Estimated by a model fitted to DFT

* alpha-Al2O3 (R-3c), Li on Al's site next to Sn on Al's site: ML-HSE06 (remark: shallow levels aren't counted) transition level above valence band (+1/0) 0.83 eV
* 4H-SiC, first-neighbour pair formed by Li at a site normally held by C and Be occupying one Si site: ML-HSE06 (remark: shallow levels aren't counted) ε(+2/+1) referenced to the valence band edge 0.24 eV
* monoclinic HfO2 (P21/c), Mo on Hf's site next to interstitial H: ML-predicted HSE06 (remark: shallow levels aren't counted) ε(+3/+2) − E_V 2.39 eV
* monoclinic ZrO2 (P21/c), Ti in place of one Zr atom beside Ba at a Zr site: ML-estimated HSE06 (remark: shallow levels aren't counted) transition level for -2/-3 relative to the VBM 4.38 eV